Rough figures, taken from calculations and perturbed at random.

Modelling a F_i-As_N pair in wurtzite GaN (P6_3mc) (remark: the host may rearrange around As_N–F_i(+1); As_N–F_i can rearrange into a lower defect) with approximate r²SCAN, one finds that the ε(+/-) − E_v is about 1.3 eV.
For reference, the approximate PBE0 ε(+/0) − E_v for a Sr_Hf-N_O pair in ferroelectric orthorhombic HfO2 is 2.34 eV.
The short answer is that the approximate PBE0 ε(+/0) − E_v for a Sc_Hf-In_Hf pair in m-HfO2 (remark: the host may rearrange around In_Hf–Sc_Hf(+1)) is about 0.5 eV.
We consider Ta on Hf's site next to a vacancy of Zr in HfZrO4 (Pc, an ordered alloy) (remark: Ta_Hf–v_Zr can rearrange into a lower defect), for which the approximate r²SCAN ε(-/3-) − E_v is about 1.5 eV.
Applied to a H_i-V_Zn pair in wurtzite ZnO (P6_3mc), approximate HSE06 gives the acceptor ionization energy (0/-) as 0.4 eV.
The ε(2+/+) − E_v obtained with approximate PBE0 for C on B's site next to a vacancy of N in h-BN (P63/mmc) (remark: C_B–v_N can rearrange into a lower defect) is 0.97 eV.
Modelling an O_N-Ge_Ga pair in wurtzite GaN (P6_3mc) with approximate HSE06, one finds that the ε(2+/0) − E_v is about 2.44 eV.
The entry for a V_Y-V_O pair in cubic Y2O3 (remark: the host may rearrange around v_O–v_Y(+3); the host may rearrange around v_O–v_Y(+2)) records the approximate r²SCAN ε(3+/2+) − E_v as -0.2 eV.
